formula & symmetry & case & method & result \\
\hline
Ag8 Al8 Po1 S15 & C2, #5 & temperature: 300 & ML-r2SCAN meta-GGA & isotropic average of the lattice thermal conductivity tensor at room temperature without isotopic disorder (phonon Boltzmann equation, r2SCAN meta-GGA) 0.65 W/mK \\
NaLiSn2Te3 (sodium lithium tin telluride) & P3_121, #152 & at 300 K & ML-r2SCAN meta-GGA & isotopically pure lattice thermal conductivity 0.60 W/mK \\
Sr4MgMo3Se14 (strontium magnesium molybdenum selenide) & P-1, #2 & at 300 K & ML-r2SCAN+rVV10 & isotopically pure lattice thermal conductivity 0.58 W/mK \\
C13H12ClNO & P2_1, #4 & at 300 K & ML-r2SCAN meta-GGA & isotopically pure lattice thermal conductivity 1.42 W/mK \\